Machine-learning estimates for possibly hypothetical materials

Formula  Space group  System  Method  Remark  Result
BaLaMgSnO6  Pc  -  ML-r²SCAN  without LO-TO splitting  highest optical phonon frequency at Γ 638 cm^-1
MoRh3 on a 3C-SiC (001) substrate  -  -  ML-r2SCAN with HSE06 band edges  this method failed a lab check  n-type barrier height 0.77 eV
a-Al0.45Hf0.34Si0.21O0.63N0.77  -  -  ML-r2SCAN with HSE06's shift  a learned potential made the glass; this method failed a lab check  estimated optical gap E_opt from Tauc extrapolation 3.90 eV
MgSiP2  I-42d  C-on-P substitution (C_P)  ML-r2SCAN with HSE06 band edges  further charges may be stable  charge-state transition level (0/-1) referenced to the VBM 0.36 eV
Na(AsF6)2  P-1  -  ML-r2SCAN+rVV10 and HSE06  -  low-frequency dielectric constant 4.09
Al9Fe9Si2Sn4  Cmmm  -  ML-r²SCAN  -  rigidity modulus 64 GPa
In0.4375Ga0.5625As0.3125P0.6875/AlSb0.8125As0.1875 heterostructure grown on InAs(001)  -  -  ML-HSE06+SOC  this method failed a lab check  conduction band discontinuity ΔE_c (positive if higher in AlAs0.1875Sb0.8125) 0.92 eV
SrTe3  P212121  I-on-Te substitution (I_Te)  ML-r2SCAN+rVV10 with HSE06 band edges  further charges may be stable  charge-state transition level (+1/0) referenced to the VBM 0.81 eV
TiReB3 (010) surface  Cmcm  -  ML-RPBE  -  E_ad of H using RPBE -0.32 eV
SrLaAgTeSeO  P-1  -  ML-HSE  -  high-frequency dielectric constant 6.23
a-Al2O3-ZrO2-SiO2 (molar ratio 73.9:20.9:5.2)  -  -  ML-r2SCAN+rVV10  a learned potential made the glass  density ρ 3.50 g cm⁻³
TlGa7As8  P63mc  Al interstitial defect (Al_i)  ML-HSE  further charges may be stable  charge-state transition level (+1/0) referenced to the VBM 0.88 eV